GaTe monolayer on a Pb (110) electrode by ML-r2SCAN+rVV10 with HSE06 band edges (remark: this method failed a lab check) => n-type Schottky barrier 0.43 eV
Nb3Mo/amorphous ZrO2 gate stack by ML-DFT-r2SCAN (remark: a learned potential made the glass; this method failed a lab check) => WF_eff 3.93 eV
LiAlSn2Se4 (P-1) by ML-HSE06+D3 => predicted energy gap 1.46 eV
LiCa2Si (P2_1/m), (10-2) face by ML-DFT-r2SCAN => workfunction 2.61 eV
SiP2 (Pbam), C on P's site by ML-DFT-HSE06 (remark: further charges may be stable) => (0/-) level relative to the valence band maximum 0.67 eV
Li2MgPO3N (Pmn2_1) by ML-DFT-HSE06 => predicted energy gap 5.95 eV
ZnBGaOx glass (Zn:B:Ga = 50:31:19) by ML-r2SCAN with HSE06's shift (remark: a learned potential made the glass; this method failed a lab check) => predicted Tauc bandgap Eg 3.58 eV
BaCuScS3 (Cmcm), (010) face, from the bulk band edges by ML-DFT-r2SCAN => VBM depth below vacuum 2.03 eV
Ge–Si–Te–Se glass (7 at.% Ge, 22 at.% Si, 37 at.% Te and 34 at.% Se) by ML-r2SCAN+D3 (remark: a learned potential made the glass) => energy of formation -0.14 eV per atom
amorphous Si69Co23Al8 oxide by ML-DFT-r2SCAN (remark: a learned potential made the glass) => static dielectric constant ε0 4.98
amorphous As35Si14Ga16Se35 by ML-r2SCAN+rVV10 (remark: a learned potential made the glass) => tensile modulus 31.0 GPa
P63/mmc ZrNi3(10-10) on F-43m BP(110) by ML-r2SCAN+rVV10 with HSE06 band edges (remark: this method failed a lab check) => n-type Schottky barrier 1.23 eV